# ML-estimated direct gap of BP0.8As0.2: 2.9 electron-volts
The ML-estimated direct gap of Ge0.13Sn0.87S is 1.71 eV at ambient temperature.
The ML-estimated direct gap of NbGa3S4 is of order 1.7 eV.
One useful number: Tl6Cu4Ge2S9 has an ML-estimated minimum direct gap of 1.94 eV.
Recall: the ML-estimated direct bandgap of K3TaO4 is 5.3 eV.
Datasheet — Cu0.45Ag0.55In5S8
ML-estimated direct band-gap energy ........ 1.84 electron volts